A machine-learned model estimated all of the following values to approximate the stated functional; they are not calculations or measurements. Some random noise has been added.

With ML-DFT-HSE06, the binding energy of the complex (isolated defects minus complex) for neutral defects for an Au atom occupying a Zn lattice site adjacent to a N atom occupying a Se lattice site (AuZn–NSe) in cubic ZnSe is about 0.3 eV.
The entry for a defect pair of As substituting for Ti and an interstitial vanadium atom in antiferrodistortive strontium titanate records the ML-DFT-HSE06 binding energy Eb (neutral pair from neutral constituents, positive if bound) as 1.6 eV.
The ML-DFT-HSE06 functional places the binding energy (positive if they attract) (between neutral defects) for interstitial N next to interstitial Ti in zinc-blende CdTe (F-43m) at 4.4 eV.
ML-DFT-HSE06 puts the binding energy (positive if they attract) (between neutral defects) for the La–Pd complex (La_Mo–Pd_Mo) in 2H-MoS2 (P63/mmc) at 0.5 eV.
If you need the pair binding energy (positive if bound) for neutral pair from neutral constituents for Ag on Si's site next to interstitial Nb in Si2N2O (Cmc21), ML-DFT-HSE06 gives 9.05 eV.
[ML-DFT-HSE06] The binding energy (positive if they attract) (between neutral defects) for P_O-v_O in rhombohedral LaAlO₃ (R3̄c) is 3.4 eV.
